Estimated by a model fitted to DFT

According to ML-predicted HSE06, the nearest-neighbour configuration of Ni at an interstitial site and a single B atom replacing Si in zinc-blende SiGe (an ordered alloy) has a binding energy when E_F lies at the conduction band's bottom of 0.19 eV.

According to ML-predicted HSE06, the Be_i-H_i pair in monoclinic ZrO2 (remark: shallow levels aren't counted) has a thermodynamic +1/-1 level above the valence band of 4.71 eV.

According to estimated HSE06, Sc on Ga's site next to interstitial Co in zinc-blende GaAs has a binding energy (positive if they attract) (Fermi level at the valence band's top) of 0.15 eV.

At the ML-estimated HSE06 level, a F_As substitution paired with an O_i interstitial in cubic BAs in F-43m shows an association energy for F_As(-2) + O_i(0) → F_As–O_i(-2) of 1.46 eV.

According to ML-predicted HSE06, the nearest-neighbour pair of the Fe-on-Al substitution and substitutional B on the Al site in wurtzite AlN has a binding energy (Fermi level at mid-gap) of 0.15 eV.

At the estimated HSE06 level, one Cd atom in place of a host Al atom next to K substituting for La in rhombohedral LaAlO3 (remark: shallow levels aren't counted) shows a -1/-2 level, VBM-referenced of 0.87 eV.

At the ML-estimated HSE06 level, palladium in place of one silicon atom next to a silicon interstitial in silicon shows a binding energy at E_F = the conduction band's bottom of 2.32 eV.

According to estimated HSE06, the O_Si-Zn_Si complex in sinoite (Si2N2O) has a complex binding energy, O_Si(0) + Zn_Si(-1) → O_Si–Zn_Si(-1) of 1.86 eV.

At the ML-predicted HSE06 level, a Li_i interstitial beside Zr on the Si site in β-Si3N4 in P63/m shows a binding energy (positive if they attract) (Zr_Si(-1) + Li_i(-1) → Zr_Si–Li_i(-2)) of 0.79 eV.

According to estimated HSE06, a P_Be substitution paired with a Na_i interstitial in wurtzite BeO in P63mc has a Fermi-level-dependent binding energy at the valence band's top of -2.21 eV.

At the surrogate HSE06 level, a single Be atom replacing Ga next to B on the Ga sublattice in β-Ga2O3 in C2/m shows a complex binding energy for total charge +2 of 0.25 eV.

At the ML-predicted HSE06 level, a complex of a Be atom occupying a Zr site and C on the Hf site in HfZrO4 in Pc (an ordered alloy) (remark: shallow levels aren't counted) shows a ε(+2/+1) above the valence band maximum of 0.82 eV.